Within ML-HSE06+SOC, the GaAs–In0.0625Al0.9375As0.0625P0.9375 heterointerface grown on GaAs(110) (remark: this method failed a lab check) is found to have a conduction band offset Ec(second layer) − Ec(first layer) of -0.1 eV.
amorphous B52La48 oxynitride with 11% N was studied in ML-r2SCAN+rVV10 (remark: a learned potential made the glass), where its density ρ equals 4.8 g/cm³.
amorphous Ge41Ga40Te19 was studied in ML-r2SCAN+rVV10 (remark: a learned potential made the glass), where its Young's modulus equals 67 GPa.
Within ML-r2SCAN meta-GGA, Pd3Rh2Zn4 (Im-3m) is found to have an ωp of 5.1 eV.
Ti2SiN4 (P-42m) was studied in ML-r2SCAN meta-GGA, where its B0 equals 199 GPa.
Within ML-RPBE, the (20-21) facet of La9Co2Pb3 (P-62m) is found to have an adsorption energy of CO calculated with the RPBE functional of -2.3 eV.
Within ML-r2SCAN+rVV10, the (105) facet of Tl2GeIBr3 (I4mm) is found to have an E_vac − E_VBM of 5.4 eV.
Within ML-r2SCAN meta-GGA, amorphous Si78B13Al9 oxynitride with 13% N (remark: a learned potential made the glass) is found to have a total dielectric constant (electronic + ionic) of 4.4.